formula & symmetry & case & theory & remark & result \\
\hline
Ga₇Fe₅Nd & Imm2 & Nd hopping between interstitial positions, path: the easiest & ML-r²SCAN on a learned potential's paths & - & barrier height for migration 0.89 eV \\
Sn₄OsNi & Amm2 & - & ML-r2SCAN & - & rigidity modulus 55 GPa \\
amorphous Te₈₃As₁₇ & - & - & an ML model of a learned potential & - & specific mass 5.72 g/cm³ \\
magnesium carbonate (10-14)/gallium arsenide (110) & - & - & ML-r²SCAN+rVV10 with HSE06 band edges & - & valence-band edge of MgCO₃ above that of GaAs -4.12 eV \\
RbNaS₂H₂ & I4/m & - & ML-r2SCAN & - & CBM effective mass 0.40 m₀ \\
melilite-type ZnSr₂Ge₂OS₆ & - & neutral Ge vacancy, Ge-rich & ML-r2SCAN & - & E_form 3.52 eV \\
AlSF & Pc & temperature: 300 & ML-r2SCAN & - & average lattice thermal conductivity κ_L at 300 K without isotope scattering (Boltzmann transport equation, r2SCAN) 4.8 W m-1 K-1 \\
amorphous SiO₂-Al₂O₃-Ta₂O₅-Y₂O₃ (molar ratio 52.9:20.6:19.1:7.4) & - & - & ML-r2SCAN & a learned potential made the glass & estimated band gap including tail states 3.94 eV \\
Rh2Ga3 & I4/mmm & Rh migration by the vacancy mechanism, path: the easiest & ML-r²SCAN on a learned potential's paths & - & barrier height for migration 1.68 eV \\
lead hafnate–BaₓSr₁₋ₓHfO₃ (x = 0.5) heterointerface, coherently strained to (001)-oriented PrScO₃ & - & - & an ML model of a dielectric-dependent hybrid + SOC & this method failed a lab check & valence-band edge of PbHfO₃ above that of Ba₀.₅Sr₀.₅HfO₃ 1.26 eV \\
Ga₇Sn₇Te₈Pt₁₂ & Pm & - & ML-r²SCAN+rVV10 & - & plasma frequency 2.91 eV \\
BiHf₆Te₃N₇ & I-4c2 & - & ML-r2SCAN & - & static relative permittivity 33.1 \\
MoNdO₄Br & P-1 & substitutional Zr on the O site, under the most favorable growth conditions for the defect & ML-r²SCAN with HSE06 band edges & further charges may be stable & midgap formation energy 4.89 eV \\
Fm-3m Al(111) on P21/c CaTiSiO5(100) & - & - & ML-r²SCAN+rVV10 with HSE06 band edges & this method failed a lab check & n-type barrier height 0.37 eV \\
AlZn₄Ag₄(001) surface & I4/mmm & - & ML-PBEsol & - & work function 4.29 eV \\
amorphous HfO₂-Al₂O₃-La₂O₃ (molar ratio 59.2:22.5:18.3) & - & - & ML-r²SCAN with HSE06's shift & a learned potential made the glass; this method failed a lab check & estimated optical band gap (Tauc) 5.70 eV \\
Cs2GeSi & I-4c2 & interstitial Si & ML-r²SCAN with HSE06 band edges & further charges may be stable & trap level E_t − E_v (+/0) 0.60 eV \\
3C-SiC (110) with an Yb₃Si₅ overlayer & - & - & ML-r2SCAN & - & interfacial energy 2.29 J/m^2 \\
MgTiAu6 & C2/m & Au and Mg on each other's sites, charge: 0 & ML-r²SCAN+rVV10 & - & site-exchange energy for two neighboring atoms 0.37 eV \\
amorphous As58Ge16Se26 & - & - & ML-r²SCAN with HSE06's shift & a learned potential made the glass; this method failed a lab check & estimated optical band gap (Tauc) 1.00 eV \\
H₂₉C₁₉NO₆ & Cmm2 & - & ML-r2SCAN & - & average linear thermal expansivity at T = 300 K 25.5 ppm/K \\
silver phosphate (110)/Si₂CN₄ (100) & - & - & ML-r²SCAN+rVV10 with HSE06 band edges & - & valence-band edge of Ag₃PO₄ above that of Si₂CN₄ 0.34 eV \\
lanthanum chromite (100)/BST50 (100) [perovskite (110)] & - & - & ML-r²SCAN+rVV10 with HSE06 band edges & - & valence-band edge of LaCrO₃ above that of BaSrTi₂O₆ 0.63 eV \\
Zr3SnLa & Cmcm & - & ML-r2SCAN & - & incompressibility 77 GPa \\